Estimates, from a fitted model

# ML-estimated average atomic volume [Å³]; ML-estimated bulk modulus [gigapascals]; ML-estimated melting point [K]; ML-estimated thermal expansion coefficient [10⁻⁶/K]
Sm10B2F15 = 16.5 75 1579 16.1
Mg0.06Cd0.94 = 22 47.4 590 29.7
La4O10Pm2S3Si2 = 16.0 112 2033 9.7
K6CrCuAu2F10 = 17.7 37.3 904 27.0
BaCaP2K2O8 = 14.2 63 1602 18.6
Cr3Ni = 11.7 203 1655 10.4
In7MnGeO8 = 15.6 115 1468 9.4
Br2H4O4Ti = 13.7 22.3 496 24.7
Sr2SnSe2S2 = 28 36.7 1333 13.6
Yb2MnS4 = 23 70 1731 7.7
Rb3Sn2Pd3 = 31 22.9 959 27.8
La7Nb9O33 = 13.6 116 1873 9.4
LiTiGa2 = 15.2 85 1281 15.7
SrAgNi = 22 58 1002 17.4
InSn3BF18 = 13.9 24.9 719 20.2
SrMg = 37 20.3 922 21.1
CsC2SnS4Cl = 26 12.6 658 24.5
KCl7 = 29 8.2 259 45.2
TaTi4C4O = 10.6 247 3022 8.5
LaH6C3O9 = 10.5 30.9 650 21.6
ReBrO5 = 16.3 19.1 540 32.4
monoclinic Cs2W5O16 [C2/c] = 15.0 67 1303 11.9
Ba4LiCr2N7 = 17.1 73 1497 12.7
LaCoCl3O13 = 13.7 40.6 643 22.3
Er4BBr6 = 28 30.1 1222 22.0
SrY2 = 40 26.4 1197 15.1
La3InNiSe7 = 26 51 1535 11.3
KSbAs2Se6 = 28 18.9 711 21.9
LaFe2B6 = 9.8 195 2162 8.4
FePAuO4F2 = 12.7 63 917 10.7
HgTm(SeI4)2 = 39 13.5 603 29.0
GdNi0.94Ru0.06 = 20 74 1247 13.4